Machine-learning estimates, not calculations

| Crystal | Symmetry | System | Method | Remark | Result |
|---|---|---|---|---|---|
| diamond (C) | - | substitutional B atom complexed with a vanadium interstitial | ML-estimated hybrid DFT (HSE06) | - | association energy (B_C⁻ + vanadium_i⁰ -> (B_C–vanadium_i)⁻, > 0 is attractive) 0.39 eV |
| wurtzite AlN | - | Ar on interstitial sites with charge 0 | ML-estimated r2SCAN | - | activation energy for migration 0.98 eV |
| zinc-blende ZnS | - | diffusing Be interstitials carrying total charge +2 | estimated r2SCAN | - | rate-limiting migration barrier 0.8 eV |
| m-HfO2 | - | selenium at an oxygen site paired with a Si_Hf substitution | ML-HSE06 | - | binding energy (attraction positive) for Se_O(0) + Si_Hf(-2) → Se_O–Si_Hf(-2) 1.21 eV |
| HfZrO4 | Pc | nearest-neighbour pair of La occupying one Zr site and one Ta atom in place of a host Zr atom, an ordered alloy | ML-predicted HSE06 | - | binding energy (positive if they attract) (La_Zr(-1) + Ta_Zr(-1) → La_Zr–Ta_Zr(-2)) 0.01 eV |
| silicon | - | complex of O at a Si site and a Co atom at an interstitial site | ML-estimated HSE06 | - | binding energy of the pair in charge state 0 1.6 eV |
| BeO | - | C on the O site paired with a O vacancy, q = -2, wurtzite | ML-predicted HSE06 | - | migration enthalpy 5.23 eV |
| bixbyite In2O3 | Ia-3 | one La atom in place of a host In atom next to one Zr atom in place of a host In atom | ML-estimated HSE06 | - | binding energy of the pair in charge state +2 -0.11 eV |
| 2H-MoS2 | P63/mmc | single C interstitial directly beside Si occupying one Mo site | estimated HSE06 | - | binding energy (positive if they attract) (Fermi level at the conduction band's bottom) 1.58 eV |
| β-Ga₂O₃ | - | complex of a gallium self-interstitial and a vanadium interstitial | ML-predicted HSE | shallow levels aren't counted | transition level ε(+3/+2) measured from the VBM 3.3 eV |
| AlAs | F-43m | 0 state of interstitial Sn, zinc-blende | surrogate r2SCAN | - | long-range migration barrier 1.03 eV |
| hexagonal La2O3 | - | first-neighbour pair formed by Sr substituting for La and the Zn_La substitutional defect | ML-estimated HSE06 | shallow levels aren't counted | location of ε(-2/-4) above the valence band edge 4.95 eV |
| bixbyite Sc2O3 | - | Co atom at an interstitial site [+2] | ML-predicted r2SCAN | - | activation energy for migration 1.37 eV |
| hafnon, HfSiO4 | - | interstitial C as a nearest neighbour of Cl substituting for O | ML-estimated HSE06 | shallow levels aren't counted | location of ε(+2/+1) above the valence band edge 2.85 eV |
| Y2O3 | Ia-3 | Cd migration by the vacancy mechanism, bixbyite, on Y's site, paired with a vacancy of Y, charge -4 | surrogate r2SCAN | - | activation energy for migration 2.22 eV |
| BAs | F-43m | Mn migration by the interstitial mechanism, zinc-blende, charge +3 | ML-r2SCAN | - | migration barrier 1.92 eV |
| rhombohedral perovskite LaAlO3 | - | nearest-neighbour configuration of a single As atom replacing O and a single Lu atom replacing La | ML-HSE06 | shallow levels aren't counted | 0/-1 level relative to the VBM 2.52 eV |
| rutile SnO2 | - | Cd_Sn-V_O pair | estimated HSE06 | - | complex binding energy, Cd_Sn(-2) + v_O(+2) → Cd_Sn–v_O(0) 2.45 eV |
| α-quartz SiO2 | - | Be at a site normally held by Si immediately neighbouring C on the O sublattice | surrogate HSE06 | shallow levels aren't counted | -1/-2 level relative to the VBM 5.84 eV |
| wurtzite GaN | P63mc | Cd_Ga-C_i pair | ML-predicted HSE06 | - | charge-conserving binding energy for Cd_Ga(-1) + C_i(+1) → Cd_Ga–C_i(0) 0.98 eV |
| sinoite (Si2N2O) | - | first-neighbour pair formed by N occupying one Si site and Zr substituting for Si | surrogate HSE06 | - | binding energy for all-neutral constituents 0.94 eV |
| 4H-SiC | P63mc | nearest-neighbour pair of the Co-on-Si substitution and the H_i defect | surrogate HSE06 | shallow levels aren't counted | (+1/0) level measured from the valence band maximum 0.32 eV |
| zircon-type ZrSiO4 | - | nearest-neighbor pair of lutetium at a silicon site and fluorine at an oxygen site | ML-estimated HSE06 | - | equilibrium binding energy at the valence band's top 0.49 eV |
| GaAs | F-43m | migration of interstitial Ta, zinc-blende, charge +4 | estimated r2SCAN | - | migration barrier 1.96 eV |